According to ML-r²SCAN with HSE06 band edges, the Hf₂Au/c-BN(001) interface (remark: this method failed a lab check) has an n-type Schottky barrier height of 2.88 eV.
At the ML-r²SCAN+rVV10 level, FeSi-structured CoSi(001) with an Os(0001) overlayer (remark: this method failed a lab check) shows a reversible work per unit area to separate the interface into two free surfaces of 4.36 J/m².
According to ML-HSE06+SOC, the junction between MgS and In₀.₂₅Ga₀.₇₅P on CdSe(001) (remark: this method failed a lab check) has a VBO (first layer relative to the second layer) of -1.88 eV.
At the ML-r2SCAN level, scandium phosphide [P6₃/mmc] shows an intrinsic resistivity at 300 K of 25.0 micro-ohm cm.
At the ML-r2SCAN level, amorphous Ti70Al12B18 (remark: a learned potential made the glass) shows an energy of formation of -0.19 eV per atom.
According to ML-r²SCAN+rVV10 with HSE06 band edges, trigonal GeO₂(101̄0) covered by Sr₃V₂O₈(011̄2) has a VBO (film relative to the substrate) of 1.04 eV.
At the ML-r2SCAN level, a V₃CIn₂(110) slab [Immm] shows a vacuum work function of 4.26 eV.
According to ML-r²SCAN+rVV10 with HSE06 band edges, Ti(0001) on LiF(100) (remark: this method failed a lab check) has an n-type Schottky barrier height of 4.32 eV.
At the ML-r2SCAN level, Ta₂Os₃In [P3̄m1] shows an estimated band gap E_g of 0.00 eV.
At the ML-r²SCAN+rVV10 level, amorphous La–Bi–Si–Ti–O (17.9 at.% La, 11.1 at.% Bi, 5 at.% Si, 4.2 at.% Ti and 61.8 at.% O) (remark: a learned potential made the glass) shows a density of 6.39 g/cm³.
According to ML-r²SCAN+rVV10, C₁₄H₁₂N₂O₅ [P1̄] has a CBM effective mass of 7.5 mₑ.
According to ML-r2SCAN, a Zr₂AuN(021) slab [Cmcm] has a surface energy of 1.72 J/m².
According to an ML model of a learned potential, amorphous GeSbTeSe (atomic ratio Ge:Sb:Te:Se = 31:10:45:14) has a density of 5.32 g/cm³.
At the ML-r²SCAN+U level, AlMnGeO₅ [P1̄] shows a bulk modulus of 149 GPa.
According to ML-r²SCAN+rVV10, amorphous GeTeS (atomic ratio Ge:Te:S = 20:24:56) (remark: a learned potential made the glass) has an energy of formation of -0.14 eV per atom.
At the ML-r2SCAN level, Li₂CaCeF₈ [I4̄] shows a high-frequency dielectric constant ε_∞ of 2.56.
At the ML-r2SCAN level, CaYNi₂ [P4/mmm] shows a shear elastic modulus of 30.8 GPa.
According to ML-r²SCAN+rVV10, amorphous ScInTeS (atomic ratio Sc:In:Te:S = 40:9:7:44) (remark: a learned potential made the glass) has a density of 3.99 g/cm³.
According to ML-DD-RSH-CAM, a N_Li center in Li₇N₂At [R3m] (remark: further charges may be stable) has a (1+/0) thermodynamic transition level above the valence band edge of 1.68 eV.
According to ML-r2SCAN, BaCa₂V₂O₈ [R3̄] has a hole effective mass m_p* of 4.7 mₑ.
At the ML-r2SCAN level, a V₅SiSe₄(013) slab [Immm] shows a surface energy of 0.68 J/m².
According to ML-r²SCAN+rVV10, a V₃CrBi₂SbSe₆S₆(0001) slab [R3̄] has an ionisation energy of 5.57 eV.
At the ML-r²SCAN, quasi-harmonic to first order level, Zr₂InAl₂ [Cmmm] shows a mean linear thermal expansion coefficient at 300 K from r2SCAN of 9.7 ppm/°C.
According to ML-r²SCAN+U, Li and Cr on each other's sites in Li3CrF6 [P21/c] (charge: 0) has an energy cost of swapping two nearby atoms of 1.76 eV.
According to ML-r²SCAN+rVV10, SnGeS₃ [Pnma] (temperature: 300) has an isotope-pure κ_ph at T = 300 K, averaged over directions (BTE, r2SCAN) of 1.91 W m-1 K-1.
According to ML-r2SCAN, the (001) surface of Na2Pr4O2Br9 [P21/m] has a surface energy of 0.16 J/m².
At the ML-r2SCAN level, the (111) surface of SrRhPtGe2 [P4/nmm] shows a vacuum work function of 3.75 eV.
According to ML-RPBE, a EuIr₂Al₂(001) slab [P4/nmm] has a sulfur adsorption energy calculated with the RPBE functional of -2.07 eV.
At the ML-r2SCAN level, a neutral Pr vacancy in Pr3TeO6(BO3) [P63] (Pr-rich) shows an energy of formation of 14.16 eV.
According to ML-r2SCAN, the sulfur–oxygen anti-site defect pair in La₃OS₃ [P2/c] (charge: 0) has an energy cost of swapping two nearby atoms of 2.32 eV.
At the ML-r2SCAN level, ScMoSi₆₂ [R3m] (evaluated at temperature T = 300 K) shows a κ_lat without phonon-isotope scattering of 16.9 W m-1 K-1.
At the ML-r²SCAN with HSE06 band edges level, Mo3P on Si(110), with segregated Pd (remark: this method failed a lab check) shows an n-type Schottky barrier height of 0.60 eV.